# Values estimated by a neural network (not first-principles results)

ML-DFT (r2SCAN) run on Zr10Ir2PtRh8 (I4/mmm) finished: intensity reflection coefficient at 450 nm = 37 %
ML-DFT (r2SCAN) run on V6FeAg (Pmm2, no. 25) finished: intensity reflection coefficient at 450 nm = 59 %
ML-DFT (r2SCAN) run on HoNi3B2 (P6/mmm, no. 191) finished: intensity reflection coefficient at 450 nm = 42 %
ML-DFT (r2SCAN) run on LaRh2Si3 (P6/mmm, no. 191) finished: intensity reflection coefficient at 450 nm = 44 %
ML-DFT (r2SCAN) run on Al8Fe6SiNi (Pmm2) finished: intensity reflection coefficient at 450 nm = 46 %
ML-DFT (r2SCAN) run on Ba6Zn3InSn22Au (C2/m, no. 12) finished: intensity reflection coefficient at 450 nm = 63 %
ML-DFT (r2SCAN) run on YSr4Rh5 (P4/mmm, no. 123) finished: intensity reflection coefficient at 450 nm = 39 %
ML-DFT (r2SCAN) run on Ba2Hf3Ti16Zn (P-4m2, no. 115) finished: intensity reflection coefficient at 450 nm = 53 %
ML-DFT (r2SCAN) run on Ti2CoPt (P3_121, no. 152) finished: intensity reflection coefficient at 450 nm = 54 %
ML-DFT (r2SCAN) run on TiTa3Ge2N2 (P3m1) finished: intensity reflection coefficient at 450 nm = 53 %
ML-DFT (r2SCAN) run on RePd3 (P4_2/mnm, no. 136) finished: intensity reflection coefficient at 450 nm = 63 %
ML-DFT (r2SCAN) run on Mg2HfB6 (R-3m) finished: intensity reflection coefficient at 450 nm = 35 %
ML-DFT (r2SCAN) run on Y2ScPdGa3Sn2 (Cmcm, no. 63) finished: intensity reflection coefficient at 450 nm = 53 %
ML-r²SCAN+rVV10 run on Ca2AgSb (Fm-3m) finished: intensity reflection coefficient at 450 nm = 47 %
ML-DFT (r2SCAN) run on CoRhTe6 (R-3, no. 148) finished: intensity reflection coefficient at 450 nm = 62 %
ML-DFT (r2SCAN) run on TiNbRh (Cmcm, no. 63) finished: intensity reflection coefficient at 450 nm = 56 %